Neural-network predictions for known or invented materials (not calculations).

We ran ML-DFT-r2SCAN on W on InP(110) and found that its interface energy per unit area is 1.61 J m-2.
When the (110) surface of cubic boron arsenide (BAs) [F-43m, no. 216] is calculated with an ML model of the study of adsorption in HSE06+D4 (starting from r2SCAN's structures), the O adsorption energy (HSE06+D4) is -0.04 eV.
When a neutral V_Ca center in orthorhombic CaNb8O14 [Pbam, no. 55] (under calcium-rich conditions) is calculated with ML-DFT-r2SCAN, the formation energy is 5.16 eV.
When tetragonal MnAu [P4/mmm, no. 123] is calculated with ML-DFT-PBEsol, the intrinsic resistivity at 300 K is 10.6 uOhm cm.
When the (100) surface of C16H9MnO6 [P-1] (from the bulk band edges) is calculated with ML-DFT-HSE06, the ionization potential (IP) is 6.03 eV.
We ran ML-r2SCAN+rVV10 with HSE06 band edges on hexagonal InGaO3(10-10) covered by fcc Au(100) (remark: this method failed a lab check) and found that its n-type barrier height is 0.87 eV.
We ran ML-r2SCAN+rVV10 on the (10-10) surface of Ti5CuBi3 [P63/mcm] and found that its work function φ is 4.24 eV.
When Nb6Co12SeSICl [P-1] is calculated with ML-r2SCAN+rVV10, the formation enthalpy is -0.29 eV atom⁻¹.